ML estimates for possibly hypothetical materials (not first-principles results)

crystal; symmetry; theory; conduction-band effective mass [mₑ]
Cs2Te; Pnma; ML-r²SCAN+rVV10; 0.31